At the ML-r²SCAN level, Ca6Pd2Sb [Pa-3, cubic] shows a ρ0 × λ of 43.3 ×10⁻¹⁶ Ω m².

At the ML-r²SCAN level, LaPdPt [Cmcm, orthorhombic] shows a ρ0 × λ of 21.6 ×10⁻¹⁶ Ω m².

At the ML-r²SCAN level, ScPd2Zn2 [R-3m, rhombohedral] shows a ρ0 × λ of 11.9 ×10⁻¹⁶ Ω m².

At the ML-r²SCAN level, La2Co6B [Fm-3m, cubic] shows a ρ0 × λ of 20.1 ×10⁻¹⁶ Ω m².

At the ML-r²SCAN level, YNi2Hg3 [Cmcm, orthorhombic] shows a ρ0 × λ of 16.9 ×10⁻¹⁶ Ω m².

At the ML-r²SCAN level, NiMgP [F-43m, cubic] shows a ρ0 × λ of 9.3 ×10⁻¹⁶ Ω m².

According to ML-r²SCAN, Ti2VAl [Cmcm, orthorhombic] has a ρ0 × λ of 29.7 ×10⁻¹⁶ Ω m².

At the ML-r²SCAN level, ScHf4N5 [I4/m, tetragonal] shows a ρ0 × λ of 8.5 ×10⁻¹⁶ Ω m².

At the ML-r²SCAN level, Ir3Pd2Ru2Rh9 [P-3m1, trigonal] shows a ρ0 × λ of 5.78 ×10⁻¹⁶ Ω m².

At the ML-r²SCAN level, ScRhIn4 [I4/mcm, tetragonal] shows a ρ0 × λ of 19.9 ×10⁻¹⁶ Ω m².

According to ML-r²SCAN, LaZnPtAl [R3m, rhombohedral] has a ρ0 × λ of 14.2 ×10⁻¹⁶ Ω m².

At the ML-r²SCAN level, Si8P3Ru7W3 [R3, rhombohedral] shows a ρ0 × λ of 35.3 ×10⁻¹⁶ Ω m².

At the ML-r²SCAN level, Ta5Ru6Ag [Pm, monoclinic] shows a ρ0 × λ of 24.5 ×10⁻¹⁶ Ω m².

According to ML-r²SCAN, Ca3Zr3U4Rh2 [P4/mmm, tetragonal] has a ρ0 × λ of 29.3 ×10⁻¹⁶ Ω m².

At the ML-r²SCAN level, Y4BeC2S [P-6m2, hexagonal] shows a ρ0 × λ of 40.2 ×10⁻¹⁶ Ω m².

At the ML-r²SCAN level, Sr2TiTaAs4 [P-43m, cubic] shows a ρ0 × λ of 32.9 ×10⁻¹⁶ Ω m².